Task: estimate the ML-DFT (PBEsol) result for tetragonal Au3Pd10Mn2Ca6 [No. 115].
Answer: intrinsic resistivity at 300 K 12.9 micro-ohm cm

Task: estimate the ML-DD-RSH-CAM result for S vacancy in Mg2ZnTe2S [Cmc21] (remark: further charges may be stable).
Answer: E(0/−) - E_VBM 3.12 eV

Task: estimate the ML-r²SCAN+rVV10 result for Cu2MgSnSe4 [I-4] (at 300 K).
Answer: isotopically pure lattice thermal conductivity 4.8 W/m-K

Task: estimate the ML-HSE06 hybrid DFT result for rhombohedral Al2Ca3O6 [No. 146].
Answer: predicted band gap Eg 5.21 eV

Q: What does ML-r²SCAN with HSE06's shift give for non-crystalline Ge23S28Se49 (remark: a learned potential made the glass; this method failed a lab check)?
A: The predicted optical gap E_opt from Tauc extrapolation is 1.95 eV.

Q: What does ML-r2SCAN meta-GGA give for the Sc3CoC4/Si (111) contact, with interfacial Al?
A: The interface energy per unit area is 0.36 J/m2.

Q: What does ML-r2SCAN meta-GGA give for tetragonal SnAgBa2 [No. 123]?
A: The plasma energy is 3.39 eV.

Task: estimate the ML-r2SCAN meta-GGA result for hexagonal W3ThNiO12 [No. 176].
Answer: formation energy from the elements -2.51 eV atom⁻¹

Task: estimate the ML-r2SCAN meta-GGA result for orthorhombic Ta2Hf2Ba2RbCsS12 [No. 51].
Answer: predicted band gap Eg 0.98 eV

Q: What does ML-r²SCAN+rVV10 give for triclinic BiScBa6O10 [No. 2]?
A: The formation energy from the elements is -2.78 eV atom⁻¹.

Task: estimate the ML-HSE06 hybrid DFT result for trigonal Lu3LaSr4K4Cl24 [No. 163].
Answer: predicted band gap Eg 6.30 eV

Task: estimate the ML-r²SCAN+rVV10 result for triclinic C7H9NO6S [No. 2].
Answer: formation energy from the elements -0.57 eV atom⁻¹

Task: estimate the ML-r²SCAN+rVV10 result for amorphous Ti55Ge45 oxide (remark: a learned potential made the glass).
Answer: E-modulus 81 GPa

Task: estimate the ML-DD-RSH-CAM result for antisite antimony on the calcium sublattice (Sb_Ca) in trigonal Ca2Sb2Te5 [No. 164] (remark: further charges may be stable).
Answer: E(+/0) - E_VBM 0.77 eV

Q: What does ML-r2SCAN meta-GGA give for the a-HfO2–Ru3Si interface (remark: a learned potential made the glass)?
A: The work of separation with slabs frozen at the interface geometry is 1.83 J/m2.

Q: What does ML-r2SCAN meta-GGA give for Hf3InN [Pm-3m]?
A: The formation energy from the elements is -0.76 eV atom⁻¹.